At the ML-r2SCAN meta-GGA level, Nb3Cr2Ru (P4/mmm) shows a compression modulus of 217 GPa.
According to ML-r2SCAN+rVV10, Ru2Pd3Sb5 (Pnma) has a compression modulus of 141 GPa.
At the ML-r2SCAN+rVV10 level, CsCd2F5·2H2O (Immm) shows a compression modulus of 56 GPa.
At the ML-r2SCAN meta-GGA level, Ni7Pt5 (P2) shows a compression modulus of 223 GPa.
At the ML-r2SCAN+rVV10 level, K2Cu3O2Br (R-3m) shows a compression modulus of 26.9 GPa.
At the ML-r2SCAN meta-GGA level, Zr2Pd2ZnAuIn2 (P-4m2) shows a compression modulus of 137 GPa.
According to ML-r2SCAN meta-GGA, Rh2Pd5Pt5 (C2/m) has a compression modulus of 223 GPa.
According to ML-r2SCAN meta-GGA, TaCe6Al (Pm-3) has a compression modulus of 52 GPa.